Estimates, from a fitted model

# ML-estimated Debye temperature [K]; ML-estimated thermal conductivity [W/(m K)]
CrOCl0.08Br0.92 283 6.7
Ir0.91S1.96Se0.04 328 13.6
NbNi2Zn 266 14.6
Sn3TeO6 312 4.51
CePtIn3.7Zn0.3 208 18.6
Cr5In2P 342 3.71
Cs2Nd 62.6 3.94
Ti4NiSi 476 10.9